Q: What does ML-r2SCAN give for a neutral Ti vacancy in Ti8Ir4Si [Fd-3m] (Ti-rich)?
A: The formation energy E_f is 1.91 eV.

Q: What does ML-r2SCAN+rVV10 give for a neutral silver vacancy in SrAgP [P63/mmc] (silver-rich environment)?
A: The formation energy E_f is 0.16 eV.